{"formula": "La3CuZr", "sg": "Cmcm", "xc": "ML-r2SCAN meta-GGA", "magnetization M [Bohr magnetons per atom]": 0.001}
{"formula": "Ga3Ag4", "sg": "I4/mmm", "xc": "ML-r2SCAN meta-GGA", "magnetization M [Bohr magnetons per atom]": 0.000}
{"formula": "Sr2Fe4SnP3", "sg": "Amm2", "xc": "ML-r2SCAN meta-GGA", "magnetization M [Bohr magnetons per atom]": 0.000}
{"formula": "HgPb2Bi2", "sg": "I4/mmm", "xc": "ML-r2SCAN+rVV10", "magnetization M [Bohr magnetons per atom]": 0.000}
{"formula": "TiCd10Cu2Ru4O21", "sg": "P3m1", "xc": "ML-r2SCAN meta-GGA", "magnetization M [Bohr magnetons per atom]": 0.005}
{"formula": "SrPb7V4La4O24", "sg": "Fmm2", "xc": "ML-r2SCANh", "magnetization M [Bohr magnetons per atom]": 0.000}
{"formula": "CuCo3Pt2Se8", "sg": "R3m", "xc": "ML-r2SCAN meta-GGA", "magnetization M [Bohr magnetons per atom]": 0.001}
{"formula": "BiRhIrO6", "sg": "Cc", "xc": "ML-r2SCAN meta-GGA", "magnetization M [Bohr magnetons per atom]": 0.001}